Compound; Space group; Case; Functional; Remark; Result
KPt3Rh2; P6/mmm; (21-30) surface; ML-r²SCAN; -; vacuum work function 3.76 eV
Ga8MoN10O2Pb2; I4/mmm; -; ML-r2SCAN+rVV10; -; enthalpy of formation -0.54 eV/atom
C9H19O5P; P-1; -; ML-r²SCAN; -; effective mass of a hole (m*_h) 13.1 m_0
TaIr3/AlGaAs2(110) contact; -; -; ML-r²SCAN; -; specific interface energy γ_i 1.20 J/m2
non-crystalline Ta2O5–SiO2–Al2O3–ZrO2 (35.8 mol% Ta2O5, 37.3 mol% SiO2, 13.4 mol% Al2O3, 13.4 mol% ZrO2); -; -; ML-r2SCAN with HSE06's shift; "a learned potential made the glass; this method failed a lab check"; predicted band gap energy by the Tauc method 4.96 eV
O4ScZr3; C2/m; -; ML-r²SCAN; -; K_0 191 GPa
Ir; Fm-3m; dilute Sc solute; ML-r²SCAN; -; E_sol relative to the pure solute element -2.41 eV
CsMo2O8Sc; P-3m1; Zr atom occupying a Sc lattice site (Zr_{Sc}); ML-r2SCAN with HSE06 band edges; further charges may be stable; (+1/0) CTL above the VBM 4.11 eV
ordered Ta0.75Nb0.25V2; P3m1; Nb diffusing interstitially, path: the easiest; ML-r2SCAN on a learned potential's paths; -; activation barrier for hopping 0.57 eV
ordered AgPtIn0.5Ga1.5; Cm; -; ML-r²SCAN; -; predicted band-gap energy 0.00 eV
amorphous Al72Ti14Hf14 oxide; -; -; ML-r2SCAN+rVV10; a learned potential made the glass; formation energy per atom (E_form) -3.32 eV/atom
antifluorite Li2O; -; Zn atom occupying a Li lattice site (Zn_{Li}); ML-r2SCAN with HSE06 band edges; further charges may be stable; (+1/0) CTL above the VBM 5.68 eV